Rough figures, taken from calculations and perturbed at random.

Using approximate r2SCAN with HSE06 band edges, we find that the n-SBH for HfRu/InGaP$_2$(001) (remark: this method failed its lab check) is 0.8 eV.
According to approximate r2SCAN+rVV10 with HSE06 band edges, the n-SBH for monolayer BiOCl on PdTe2 (remark: this method failed a lab check: a barrier's change between two contacts, against spectra) equals -0.20 eV.
The approximate r2SCAN with hybrid band edges value of the electron barrier height for a SrTiO$_3$ gate dielectric on AlGaAs$_2$ (remark: a learned potential made the glass; this method failed its lab check) is 0.92 eV.
System: Ag(111) on GaN(11−20) (wurtzite structure); functional: approximate r2SCAN+rVV10 with HSE06 band edges; n-SBH: 1.28 eV.
Result for VRh/In$_2$AsP(110) (remark: this method failed its lab check), approximate r2SCAN with HSE06 band edges level, n-SBH: about -0.26 eV.
The electron barrier height that approximate r2SCAN with hybrid band edges assigns to an Al$_{0.5}$Si$_{0.5}$O$_{1.27}$N$_{0.32}$ gate dielectric on GaN (remark: a learned potential made the glass; this method failed a lab check: barrier for electrons) is 3.46 eV.
Approximate r2SCAN with HSE06 band edges | PdSn$_3$/SiGe(110) (remark: this method failed its lab check) | n-SBH | 0.94 eV
Next is the cubic PtIn$_2$(110)/trigonal Rb$_2$PtC$_2$(11-20) interface (remark: this method failed a lab check: a barrier's change between two metals on one substrate), where approximate r2SCAN+rVV10 with HSE06 band edges puts the n-SBH at about 0.98 eV.
For Im-3m Ta(110) on Pnma AlO2H(100) (remark: this method failed a lab check: a barrier's change between two metals on one substrate), the n-SBH at the approximate r2SCAN+rVV10 with HSE06 band edges level of theory is 2.98 eV.
Estimated n-SBH for the orthorhombic ZrPtGe(001)/cubic CdO(100) interface (remark: this method failed a lab check: a barrier's change between two metals on one substrate) (approximate r2SCAN+rVV10 with HSE06 band edges): about -0.93 eV.
At the approximate r2SCAN with hybrid band edges level, the electron barrier height for a Be$_{0.5}$Hf$_{0.5}$O$_{1.29}$N$_{0.14}$ gate dielectric on 4H-SiC (remark: a learned potential made the glass; this method failed a lab check: barrier for electrons) is about 1.2 eV.
We consider the orthorhombic ZrSi(111)/rhombohedral RbSmSe$_2$(10-14) interface (remark: this method failed a lab check: a barrier's change between two metals on one substrate; 4f levels left out), for which the approximate r2SCAN+rVV10 with HSE06 band edges n-SBH is 0.70 eV.
If approximate r2SCAN with HSE06 band edges is used for PdGe/AlN(0001) (remark: this method failed its lab check), the resulting n-SBH is 3.2 eV.
The n-SBH that approximate r2SCAN with HSE06 band edges assigns to W/AlAs(001) (remark: this method failed a lab check: a barrier's change between two contacts on one III–V crystal; this method failed a lab check: a barrier's change between two nitrides or other such compounds on Si or Ge) is about 0.90 eV.
In the case of the cubic Ag(100)/orthorhombic LaYO$_3$(100) interface (remark: this method failed a lab check: a barrier's change between two metals on one substrate), the n-SBH from approximate r2SCAN+rVV10 with HSE06 band edges is about 2.9 eV.
Our approximate r2SCAN with HSE06 band edges estimate of the n-SBH for WB2 on AlGaN2(0001) (remark: this method failed its lab check) is 1.99 eV.
